These calculated values have been blurred a little, so none is exact

4H-carborundum in #186, vanadium-for-Si substitution next to an As-for-Si substitution | approximate HSE06 hybrid DFT | (+/0) thermodynamic transition level above the valence band edge: 1.93 eV
polar orthorhombic HfO2, Zr-on-Hf substitution as a nearest neighbour of the Y-on-Hf substitution | approximate HSE06 (remark: the host may rearrange around Y_Hf(+1)) | binding energy (positive if they attract) (Y_Hf(+1) + Zr_Hf(0) → Y_Hf–Zr_Hf(+1)): -0.18 eV
monoclinic ZrO2, Nb on Zr's site next to a vacancy of O | approximate HSE06 | binding energy evaluated at the host's own trapped hole's level: 0.14 eV